Estimates, from a fitted model

ML-estimated formation energy [eV/atom]
Pt2N6 = 0.63
Sr2Te3 = -1.5
RbHgIBr = -1.1
Li3BF6 = -3.2
monoclinic Na3MoN3 (Cc) = -0.47
Ca2Cr5S3F31 = -2.6
Na3TlCl4 = -1.8
SrSe2F10 = -2.3
Sm3Tl = -0.33
Nd3ScO = -1.3
Eu7Ge6 = -0.8
La3Al22 = -0.27
PbC5SN6 = 0.41
MnCe0.8Y0.2O2.975 = -3.0
TiBi = -0.38
GeTe2H4O10 = -1.2
GaH3 = 0.17
AgTbBr4 = -1.6
Ca3TiH6O8 = -2.2
Ni7Ge2 = -0.26
Sr3Hf2Te7 = -1.4
hexagonal FeSb (P63/mmc) = -0.08
rhombohedral EuAlH6 (R-3m) = -0.33
K3Dy2Br9 = -2.1
Na2LiYCl6 = -2.3
ZnCd3 = 0.00
Fe2.98N0.16O3.84 = -1.6
tetragonal SbRu2 (P4/nmm) = -0.07
PdBr4 = -0.26
La0.14Gd0.86 = -0.08
TeBr4 = -0.39
HgBi2 = 0.01